Surrogate-model predictions

hexagonal Zr (0001) on a cubic CsBr (110) substrate by ML-r2SCAN+rVV10 (remark: this method failed a lab check: work of separation) => work per unit area to separate the interface into two free surfaces 0.6 J m-2
P-3m1 TiSe2(0001) on Fm-3m Co2MnAl(100) by ML-r2SCAN+rVV10 => work per unit area to separate the interface into two free surfaces 1.7 J m-2
I41/amd YSi2(001) on Pm-3m NdCd(110) by ML-r2SCAN+rVV10 => work per unit area to separate the interface into two free surfaces 2 J m-2
tetragonal Bi$_2$O$_2$Se (101) on a cubic GaP (111)B substrate by ML-r2SCAN+rVV10 => work per unit area to separate the interface into two free surfaces 1.2 J m-2
bcc Na (110) on a tetragonal CoPt (100) substrate by ML-r2SCAN+rVV10 => work per unit area to separate the interface into two free surfaces 2.1 J m-2
orthorhombic Pd$_3$S (111) on an orthorhombic NbB (001) substrate by ML-r2SCAN+rVV10 => work per unit area to separate the interface into two free surfaces 4 J m-2
tetragonal Hf$_3$Si$_2$ (111) on a rhombohedral Bi (0001) substrate by ML-r2SCAN+rVV10 => work per unit area to separate the interface into two free surfaces 1.6 J m-2
rhombohedral IrF$_3$ (10$\bar{1}$4) on a cubic LaN (100) substrate by ML-r2SCAN+rVV10 => work per unit area to separate the interface into two free surfaces 3.1 J m-2
monoclinic CuAl (11$\bar{2}$) on a hexagonal Ba$_4$Ta$_2$O$_9$ (10$\bar{1}$0) substrate by ML-r2SCAN+rVV10 (remark: this method failed a lab check: work of separation) => work per unit area to separate the interface into two free surfaces 1 J m-2
cubic CdTe (100) on a cubic RuSi (100) substrate by ML-r2SCAN+rVV10 => work per unit area to separate the interface into two free surfaces 1.2 J m-2
hexagonal Mg (0001) on a cubic NiMnSb (111) substrate by ML-r2SCAN+rVV10 => work per unit area to separate the interface into two free surfaces 2 J m-2
F-43m ZnTe(110) on Pnma GeSe(001) by ML-r2SCAN+rVV10 => work per unit area to separate the interface into two free surfaces 0.3 J m-2
Ibam V6Si5(010) on P4/nmm InBi(001) by ML-r2SCAN+rVV10 => work per unit area to separate the interface into two free surfaces 1.5 J m-2
hexagonal Ti$_5$Si$_3$ (10$\bar{1}$1) on a rhombohedral KSmS$_2$ (0001) substrate by ML-r2SCAN+rVV10 (remark: this method failed a lab check: work of separation) => work per unit area to separate the interface into two free surfaces 0.8 J m-2
tetragonal ZrSiS (001) on a defect chalcopyrite ZnIn$_2$Se$_4$ (001) substrate by ML-r2SCAN+rVV10 (remark: this method failed a lab check: work of separation) => work per unit area to separate the interface into two free surfaces 0.4 J m-2
fcc Pt (100) on a hexagonal PdTe (10$\bar{1}$1) substrate by ML-r2SCAN+rVV10 => work per unit area to separate the interface into two free surfaces 2.6 J m-2
orthorhombic YGe (001) on a hexagonal AuSn (10$\bar{1}$1) substrate by ML-r2SCAN+rVV10 => work per unit area to separate the interface into two free surfaces 1.9 J m-2
hexagonal Ta$_3$AlC$_2$ (0001) on an orthorhombic TcP$_3$ (100) substrate by ML-r2SCAN+rVV10 (remark: this method failed a lab check: work of separation) => work per unit area to separate the interface into two free surfaces 5 J m-2
hexagonal Tc (10$\bar{1}$0) on a cubic Ge (100) substrate by ML-r2SCAN+rVV10 (remark: this method failed a lab check: work of separation) => work per unit area to separate the interface into two free surfaces 3 J m-2
rock-salt NdS (100) on a cubic SrSe (100) substrate by ML-r2SCAN+rVV10 (remark: this method failed a lab check: work of separation) => work per unit area to separate the interface into two free surfaces 0.5 J m-2
tetragonal CoPt (100) on a cubic CdTe (100) substrate by ML-r2SCAN+rVV10 (remark: this method failed a lab check: work of separation) => work per unit area to separate the interface into two free surfaces 1.6 J m-2
Ccce AuSn4(001) on Pnma ZrPtGe(001) by ML-r2SCAN+rVV10 => work per unit area to separate the interface into two free surfaces 2.1 J m-2
Pb(111) on Sr-ended SrZrO3(101) (orthorhombic perovskite structure) by ML-r2SCAN+rVV10 (remark: this method failed a lab check: a work of adhesion's change between two substrates) => reversible work per unit area to separate the interface into two free surfaces 0.6 J m-2
rock-salt TbN (100) on an olivine-type BeAl$_2$O$_4$ (101) substrate by ML-r2SCAN+rVV10 => work per unit area to separate the interface into two free surfaces 1.9 J m-2